{"formula": "a-Sn0.79Ga0.14Zn0.07Ox", "xc": "ML-r2SCAN with HSE06's shift", "remark": "a learned potential made the glass; this method failed a lab check", "predicted Tauc gap [eV]": 2.25}
{"formula": "interface between Os(0001) and Ta2O5(111)", "xc": "ML-r2SCAN+rVV10 with HSE06 band edges", "n-type barrier height [eV]": 1.37}
{"formula": "rhombohedral Zn(PO3)2 (0001) surface", "sg": "R-3, rhombohedral", "xc": "ML-r2SCAN+rVV10", "ionisation energy [eV]": 8.06}
{"formula": "R3c BiFeO3(11-20) on F-43m InP(100)", "xc": "ML-r2SCAN+rVV10", "remark": "this method failed a lab check", "ideal work of separation [J m-2]": 1.47}
{"formula": "orthorhombic La2HfO5", "sg": "Pnma, orthorhombic", "xc": "ML-HSE06", "predicted VBM–CBM gap [eV]": 5.48}
{"formula": "amorphous Ge40As7Se33Te20", "xc": "ML-r2SCAN+rVV10", "remark": "a learned potential made the glass", "energy of formation [eV per atom]": -0.05}
{"formula": "a-As0.43Se0.27S0.22Al0.08", "xc": "an ML model of a learned potential", "mass density [g/cm3]": 3.81}
{"formula": "Fm-3m Pb(100)/Pm-3n Nb3Ge(111) interface", "xc": "ML-r2SCAN+rVV10", "remark": "this method failed a lab check", "ideal work of separation [J m-2]": 2.38}
{"formula": "single-layer Bi2Se3 supported on Zn(10-10)", "xc": "ML-r2SCAN+rVV10 with HSE06 band edges", "remark": "this method failed a lab check", "n-type barrier height [eV]": -0.78}
{"formula": "tetragonal V7Ni", "sg": "P4/mmm, tetragonal", "case": "V–Ni exchange defect, charge: 0", "xc": "ML-r²SCAN", "ΔE for site exchange of a nearby atom pair [eV]": 0.13}
{"formula": "amorphous Zr56Ta29La15 oxide", "xc": "ML-r2SCAN with HSE06's shift", "remark": "a learned potential made the glass; this method failed a lab check", "predicted Tauc gap [eV]": 4.96}
{"formula": "ZnxCd1−xSe (x = 0.4375)/InxGa1−xSb (x = 0.25) heterojunction on a (110) Ge0.875Sn0.125 substrate", "xc": "ML-HSE06 + SOC", "remark": "this method failed a lab check", "valence band offset (Zn0.4375Cd0.5625Se relative to In0.25Ga0.75Sb) [eV]": -1.86}